Crystal	Space group	Case	Functional	Remark	Result
Sr4Ta2O9	P-1	-	ML-hybrid DFT (HSE06)	-	predicted band gap 5.32 eV
a-HfO2–La2O3–Lu2O3 (88.3 mol% HfO2, 8.4 mol% La2O3, 3.4 mol% Lu2O3)	-	-	ML-r²SCAN with HSE06's shift	a learned potential made the glass; this method failed a lab check	predicted Tauc gap 5.52 eV
a-As11Sb21S68 (at.%)	-	-	an ML model of a learned potential	-	density 3.44 g/cm³
RuAl(110) on In2O3(01−12) (corundum structure)	-	-	ML-r²SCAN+rVV10 with HSE06 band edges	-	electron barrier -0.39 eV
Bi4Ca3Cr2O19	R-3, No. 148	-	ML-r²SCAN+rVV10	-	formation energy -1.73 eV per atom
ZnHfN2	I-42d	(213) surface, from the bulk band edges	ML-DFT (r2SCAN)	-	ionization energy 4.62 eV
amorphous In39Zn26Sn20Ni15 oxide	-	-	ML-r²SCAN+rVV10	a learned potential made the glass	density 6.45 g/cm³
Nb3C3Sb	Cm	(010) surface	ML-r²SCAN+rVV10	-	surface energy 2.02 J/m²